According to ML-r2SCAN+rVV10 with HSE06 band edges, a hexagonal Mg(10-10) contact on hexagonal CdSe(11-20), fit 4 (remark: this method failed a lab check) has a Schottky barrier Φn of -0.21 eV.

At the ML-PBE0 level, Cs2MgHfO4 (I-4) shows an electronic dielectric constant of 2.89.

At the ML-r2SCAN level, La3Ti/a-ZrO2, with 2 interfacial O atoms per nm² (remark: a learned potential made the glass; this method failed a lab check) shows a WF_eff of 3.51 eV.

According to ML-r2SCAN+rVV10, a (001)-oriented surface of Ru3Ge (I4/mmm, tetragonal) has a specific surface energy of 2.38 J/m2.